Machine-learning estimates, not calculations

Ir4Si5(001)/Th(111) / ML-predicted r2SCAN+rVV10 / work of separation 3.75 J/m^2